Surrogate-model predictions

tetragonal Ta$_{3}$B$_{2}$ (110)/hexagonal ScAl$_{3}$C$_{3}$ (0001) was studied in estimated r²SCAN+rVV10 (remark: this method failed a lab check: work of separation), where its work per unit area to separate the interface into two free surfaces equals 2.83 J/m2.

Within estimated r²SCAN+rVV10, In(101) on Ti-ended Ti2GaC(0001) (211 MAX structure) (remark: this method has passed no lab check, and failed one on pairs that react) is found to have a reversible work per unit area to separate the interface into two free surfaces of 3.19 J/m2.

R-3m NaTmS2(0001) on P-1 Mg2V2O7(001) was studied in estimated r²SCAN+rVV10, where its work per unit area to separate the interface into two free surfaces equals 0.57 J/m2.

Within estimated r²SCAN+rVV10, orthorhombic NiSi (111)/orthorhombic CsS (101) (remark: this method failed a lab check: work of separation) is found to have a work per unit area to separate the interface into two free surfaces of 1.36 J/m2.

Within estimated r²SCAN+rVV10, hexagonal K$_{3}$Sb (0001)/monoclinic MnPS$_{3}$ (001) is found to have a work per unit area to separate the interface into two free surfaces of 0.47 J/m2.

Within estimated r²SCAN+rVV10, Fd-3m PrMg2(110) on P21/m HfS3(001) (remark: this method failed a lab check: work of separation) is found to have a work per unit area to separate the interface into two free surfaces of 2.11 J/m2.

chalcopyrite AgInTe$_{2}$ (001)/B1 CdO (100) was studied in estimated r²SCAN+rVV10, where its work per unit area to separate the interface into two free surfaces equals 0.35 J/m2.

Ce (111) on a matlockite-type LaOCl (001) substrate was studied in estimated r²SCAN+rVV10 (remark: this method failed a lab check: a work of adhesion's change between two substrates), where its reversible work per unit area to separate the interface into two free surfaces equals 0.77 J/m2.

B2 SmRh (100)/NaCl-type TbN (100) was studied in estimated r²SCAN+rVV10 (remark: this method failed a lab check: work of separation), where its work per unit area to separate the interface into two free surfaces equals 2.95 J/m2.

P42/mnm V8N(110) on Fd-3m LaNi2(110) was studied in estimated r²SCAN+rVV10, where its work per unit area to separate the interface into two free surfaces equals 3.72 J/m2.

Fm-3m TbAs(100) on Pm-3m YPd3(100) was studied in estimated r²SCAN+rVV10, where its work per unit area to separate the interface into two free surfaces equals 2.75 J/m2.

cubic NiAl (110)/mullite-type Bi$_{2}$Al$_{4}$O$_{9}$ (010) was studied in estimated r²SCAN+rVV10 (remark: this method failed a lab check: work of separation), where its work per unit area to separate the interface into two free surfaces equals 0.8 J/m2.

Within estimated r²SCAN+rVV10, tetragonal Nb$_{5}$Si$_{3}$ (110)/orthorhombic NbB (010) is found to have a work per unit area to separate the interface into two free surfaces of 4.23 J/m2.

hexagonal Be (0001)/γ-Mg$_{2}$GeO$_{4}$ (110) was studied in estimated r²SCAN+rVV10 (remark: this method failed a lab check: work of separation), where its work per unit area to separate the interface into two free surfaces equals 1.85 J/m2.

Pb (111) on a C40-type VSi$_{2}$ (0001) substrate was studied in estimated r²SCAN+rVV10 (remark: this method has passed no lab check, and failed one on pairs that react), where its reversible work per unit area to separate the interface into two free surfaces equals 1.42 J/m2.

Na (110) on a fluorite-type PbF$_{2}$ (110) substrate was studied in estimated r²SCAN+rVV10 (remark: this method failed a lab check: a work of adhesion's change between two substrates), where its reversible work per unit area to separate the interface into two free surfaces equals 0.6 J/m2.